A fitted model's guesses for materials that may not exist (not first-principles results)

When Lu3Si5 on α-Ga2O3(0001) is calculated with ML-DFT-r2SCAN, the areal energy density of the interface is -4.51 J/m².
When Bi on ZnO(000-1) is calculated with ML-DFT-r2SCAN, the areal energy density of the interface is 1.02 J/m².
When the WIr/GaSb(100) contact is calculated with ML-DFT-r2SCAN, the areal energy density of the interface is 1.08 J/m².
We ran ML-DFT-r2SCAN on the Ti3SiC2/diamond(111) contact and found that its areal energy density of the interface is 0.71 J/m².
When TaB on ZnS(001) is calculated with ML-DFT-r2SCAN, the areal energy density of the interface is 1.70 J/m².
When Hf2Cu on InP(001) is calculated with ML-DFT-r2SCAN, the areal energy density of the interface is -0.66 J/m².
We ran ML-DFT-r2SCAN on the Gd3Si5/Ga2AsP(110) contact and found that its areal energy density of the interface is -0.12 J/m².
When Tb on InGaP2(001) is calculated with ML-DFT-r2SCAN, the areal energy density of the interface is -3.74 J/m².
We ran ML-DFT-r2SCAN on the TiH2/4H-SiC(0001) contact and found that its areal energy density of the interface is 0.96 J/m².
When the Au3Zn/Ge(111) contact is calculated with ML-DFT-r2SCAN, the areal energy density of the interface is 0.47 J/m².
When CuS on 4H-SiC(000-1) is calculated with ML-DFT-r2SCAN, the areal energy density of the interface is 1.18 J/m².
We ran ML-DFT-r2SCAN on the In/GaSb(100) contact and found that its areal energy density of the interface is 0.21 J/m².
When LaSi on BP(001) is calculated with ML-DFT-r2SCAN, the areal energy density of the interface is 0.19 J/m².
We ran ML-DFT-r2SCAN on the Pd2Si/CdTe(110) contact and found that its areal energy density of the interface is 0.91 J/m².
When Gd3Si5 on β-Ga2O3(100) is calculated with ML-DFT-r2SCAN, the areal energy density of the interface is -2.90 J/m².
We ran ML-DFT-r2SCAN on the YCu2/Si(111) contact, with segregated Pd and found that its areal energy density of the interface is -0.57 J/m².
When the LaIr5/3C-SiC(110) contact is calculated with ML-DFT-r2SCAN, the areal energy density of the interface is 0.92 J/m².
We ran ML-DFT-r2SCAN on Nb6C5 on GaP(001) and found that its areal energy density of the interface is 0.92 J/m².
When the Ru2P/CdSe(10-10) contact is calculated with ML-DFT-r2SCAN, the areal energy density of the interface is 1.02 J/m².
When the NbCrN/β-Ga2O3(-201) contact is calculated with ML-DFT-r2SCAN, the areal energy density of the interface is -1.52 J/m².
When the Ag3Sn/ZnSe(110) contact is calculated with ML-DFT-r2SCAN, the areal energy density of the interface is 0.67 J/m².
When Yb3Ge5 on α-Ga2O3(0001) is calculated with ML-DFT-r2SCAN, the areal energy density of the interface is -2.74 J/m².
When ZrGa2 on ZnTe(001) is calculated with ML-DFT-r2SCAN, the areal energy density of the interface is 0.68 J/m².
We ran ML-DFT-r2SCAN on the Sc3In/BP(001) contact and found that its areal energy density of the interface is -0.30 J/m².
We ran ML-DFT-r2SCAN on the Os/diamond(111) contact and found that its areal energy density of the interface is 4.30 J/m².
When the YSe/GaAs(100) contact is calculated with ML-DFT-r2SCAN, the areal energy density of the interface is -0.07 J/m².
When ErPt3 on AlN(0001) is calculated with ML-DFT-r2SCAN, the areal energy density of the interface is 1.73 J/m².
When RhO2 on H-terminated diamond(111) is calculated with ML-DFT-r2SCAN, the areal energy density of the interface is 0.38 J/m².
When Ni5Ga3 on BP(001) is calculated with ML-DFT-r2SCAN, the areal energy density of the interface is 1.17 J/m².
When the YRh/6H-SiC(0001) contact is calculated with ML-DFT-r2SCAN, the areal energy density of the interface is 1.27 J/m².
When the VRh3/InGaP2(110) contact is calculated with ML-DFT-r2SCAN, the areal energy density of the interface is 0.01 J/m².
When ZrNi2Ga on Si(111) is calculated with ML-DFT-r2SCAN, the areal energy density of the interface is -0.22 J/m².